Machine-learning estimates, not calculations

{"formula": "film of MnAl (001) [P4/mmm] on Mn2Au (001) [I4/mmm]", "xc": "estimated r2SCAN+rVV10", "work of interfacial separation [J m-2]": 3.77}